Approximate values: calculated results with some random noise added.

Using approximate PBE0, we find that the binding energy (positive = bound) for (Si_Ge–Hᵢ)¹⁻ from Si_Ge⁰ + Hᵢ¹⁻ for Si on Ge's site next to interstitial H in α-quartz GeO2 (P3121) (remark: the host may rearrange around Si_Ge–H_i(-1); the host may rearrange around H_i(-1)) is about 0.2 eV.
Within approximate HSE06 + SOC, the ΔSBH for electrons for substitutional B on Si site 2 (1 Ti and 3 Si neighbors) in layer 2 of the a-Ti₀.₅₀Si₀.₅₀/Si interface (sample 16) comes to -0.04 eV.
Note that the approximate DFT-r2SCAN maximum E_saddle among steps that move the dopant for the F–vacancy pair moving on the O sublattice in zircon-type HfSiO₄ (q=+3) (remark: The guest and the vacancy have formal charges of one sign, so they may repel, and be kept together only by the definition; The r2SCAN search in 324 sites also met a path whose top is at only about 1.7 eV) is about 2.66 eV.
With the approximate DFT-HSE06 functional, the 3D migration barrier for Ga migration by the interstitial mechanism in SiC (F-43m, 3C, charge +3) works out to about 2.49 eV.
